ML estimates for possibly hypothetical materials

Calculations on a film of RuAl(110) on Al-terminated Ti2AlN(0001) with ML-r²SCAN+rVV10 (remark: this method failed a lab check) yield a separation work of 4.11 J m⁻².
Calculations on TiN(001) on ZrO2(001) (baddeleyite structure) with ML-r²SCAN+rVV10 (remark: this method failed a lab check) yield a separation work of 1.37 J m⁻².
With ML-r²SCAN+rVV10, we obtain for a film of In(101) on Ti-terminated Ti5Si3(0001) (remark: this method failed a lab check) a separation work of 2.29 J m⁻².
Calculations on K(110) on MgWO4(−111) (wolframite structure) with ML-r²SCAN+rVV10 (remark: this method failed a lab check) yield a separation work of 0.83 J m⁻².
With ML-r²SCAN+rVV10, we obtain for a film of Ca(111) on SrF2(110) (remark: this method failed a lab check) a separation work of 0.65 J m⁻².
With ML-r²SCAN+rVV10, we obtain for a film of NiAl(110) on MoN(10−11) (remark: this method failed a lab check) a separation work of 3.02 J m⁻².
Calculations on a film of Pd(111) on Sc-terminated ScB2(0001) with ML-r²SCAN+rVV10 (remark: this method failed a lab check) yield a separation work of 5.01 J m⁻².
With ML-r²SCAN+rVV10, we obtain for a film of Cu3Au(111) on VN(110) (remark: this method failed a lab check) a separation work of 2.61 J m⁻².
With ML-r²SCAN+rVV10, we obtain for a film of Tl(0001) on ZnF2(100) (remark: this method failed a lab check) a separation work of 0.33 J m⁻².
Calculations on a film of Ir(111) on MoO2(100) with ML-r²SCAN+rVV10 (remark: this method failed a lab check) yield a separation work of 1.89 J m⁻².
Calculations on Os(0001) on Mg-ended KMgF3(001) (cubic perovskite structure) with ML-r²SCAN+rVV10 (remark: this method failed a lab check) yield a separation work of 0.56 J m⁻².
With ML-r²SCAN+rVV10, we obtain for a film of CuPd(110) on Mo-terminated MoB2(0001) (remark: this method failed a lab check) a separation work of 4.49 J m⁻².